{"formula": "Ru6CrSc5", "sg": "Immm", "xc": "ML-DFT-r2SCAN", "Im ε_inter at ħω = 5 eV": 13.0}
{"formula": "InNb8Rb", "sg": "P4/nmm", "xc": "ML-r2SCAN+rVV10", "Young's modulus [GPa]": 66}
{"formula": "C14H12O8S4", "sg": "P-1", "xc": "ML-r2SCAN+rVV10", "average sound speed v_avg [km/s]": 2.24}
{"formula": "Hg2GeO4", "sg": "Fddd", "case": "Li on the Hg site", "xc": "ML-DFT-HSE06", "remark": "further charges may be stable", "trap depth E_c − E_t (0/-) [eV]": 1.55}
{"formula": "Br7AgI12", "sg": "R-3", "xc": "ML-r2SCAN+rVV10", "volume [Å^3/atom]": 38.1}
{"formula": "CuRh4Zr3", "sg": "Pmmm", "xc": "ML-DFT-r2SCAN", "unscreened Drude plasma energy [eV]": 4.10}
{"formula": "InLaN2", "sg": "I-42d", "xc": "ML-DFT-r2SCAN", "transverse speed of sound [km/s]": 2.06}
{"formula": "BaGe7P10", "sg": "P1", "xc": "ML-DFT-HSE06", "optical polarizability [Å³ per formula unit]": 75}
{"formula": "MgB12C2", "sg": "C2/c", "case": "at 300 K", "xc": "ML-DFT-r2SCAN", "four-phonon scattering as a percentage of all scattering of heat-carrying phonons": 2.64}
{"formula": "VCrFe2O6", "sg": "P1", "xc": "ML-r2SCAN+U", "net magnetization [T]": 0.318}
{"formula": "Hf2Al2Ca2O9", "sg": "Pbcn", "case": "Mg on the Al site, optimal growth conditions for forming the defect", "xc": "ML-r2SCAN with HSE06 band edges", "remark": "further charges may be stable", "formation energy (charge 0, Fermi level at VBM) [eV]": 2.07}
{"formula": "Rh4LaSi4", "sg": "I4/m", "xc": "ML-DFT-r2SCAN", "Im ε_inter at ħω = 3 eV": 12.4}
{"formula": "Mg5Te4S", "sg": "R3m", "xc": "ML-r2SCAN+rVV10 and r2SCAN", "α_e": 0.67}
{"formula": "Si2As3Se", "sg": "I41/acd", "case": "absolute temperature 300 K", "xc": "ML-r2SCAN+rVV10", "polycrystalline lattice thermal conductivity (100 nm grain size) [W m-1 K-1]": 2.49}
{"formula": "Sc7GeSe5", "sg": "Cmcm", "xc": "ML-DFT-r2SCAN", "remark": "probably metallic, and in good metals electrons carry most of the heat", "glass limit of κ_lat [W m-1 K-1]": 0.85}
{"formula": "CdAg2GeO4", "sg": "Cm", "xc": "ML-r2SCAN+rVV10 and r2SCAN", "highest thickness-shear piezoelectric coupling K² [%]": 16.2}
{"formula": "Mg3YTbSr3H6O6", "sg": "P-1", "xc": "ML-DFT-HSE06", "reflectance R (hν < E_g)": 0.096}
{"formula": "Rb3V2MoO9", "sg": "P4/mmm", "xc": "ML-DFT-r2SCAN", "ρ_calc [g cm⁻³]": 4.21}
{"formula": "Ag3In2La3", "sg": "P-62m", "xc": "ML-DFT-r2SCAN", "Poisson's ratio": 0.351}
{"formula": "BaB2C2", "sg": "I4/mcm", "xc": "ML-DFT-r2SCAN", "energy spacing of the two uppermost valence bands [eV]": 0.330}
{"formula": "orthorhombic ScAlO3(001) grown on tetragonal HfO2(100), fit 2", "xc": "ML-r2SCAN+rVV10 with HSE06 band edges", "conduction band offset E_c(ScAlO3) − E_c(HfO2) [eV]": 0.28}
{"formula": "LT-ZrMo2O8", "xc": "ML-DFT-r2SCAN", "max. shear d coefficient [pC/N]": 13.4}
{"formula": "MnMg3Se4", "sg": "P2/c", "xc": "ML-r2SCAN shifted to the HSE06 gap", "optical birefringence at 589 nm": 0.0055}
{"formula": "BiNaP2Se7", "sg": "C2", "xc": "ML-r2SCAN+rVV10 shifted to the HSE06 gap", "α at 589 nm (direct transitions only) [per μm]": 0.1}